Machine-learning estimates for materials that may not exist (not first-principles results).

Zn$_{0.6875}$Mg$_{0.3125}$S$_{0.1875}$Se$_{0.8125}$/In$_{0.1875}$Al$_{0.3125}$Ga$_{0.5}$As, strained to CdS (001)
functional: ML-HSE06 with spin–orbit coupling
remark: this method failed a lab check
band offset VBM(Zn$_{0.6875}$Mg$_{0.3125}$S$_{0.1875}$Se$_{0.8125}$) − VBM(In$_{0.1875}$Al$_{0.3125}$Ga$_{0.5}$As): -1.07 eV

MgS$_{0.8125}$Se$_{0.0625}$Te$_{0.125}$/In$_{0.5}$Al$_{0.5}$As$_{0.5625}$P$_{0.4375}$, strained to ZnSe (001)
functional: ML-HSE06 with spin–orbit coupling
remark: this method failed a lab check
band offset VBM(MgS$_{0.8125}$Se$_{0.0625}$Te$_{0.125}$) − VBM(In$_{0.5}$Al$_{0.5}$As$_{0.5625}$P$_{0.4375}$): -1.24 eV

MgS$_{0.25}$Se$_{0.625}$Te$_{0.125}$/Al$_{0.0625}$Ga$_{0.9375}$As$_{0.875}$Sb$_{0.125}$, strained to InP (001)
functional: ML-HSE06 with spin–orbit coupling
remark: this method failed a lab check
band offset VBM(MgS$_{0.25}$Se$_{0.625}$Te$_{0.125}$) − VBM(Al$_{0.0625}$Ga$_{0.9375}$As$_{0.875}$Sb$_{0.125}$): -1.65 eV

InAs/In$_{0.625}$Ga$_{0.375}$As$_{0.0625}$P$_{0.9375}$, strained to InAs$_{0.6875}$P$_{0.3125}$ (110)
functional: ML-HSE06 with spin–orbit coupling
remark: this method failed a lab check
band offset VBM(InAs) − VBM(In$_{0.625}$Ga$_{0.375}$As$_{0.0625}$P$_{0.9375}$): 0.22 eV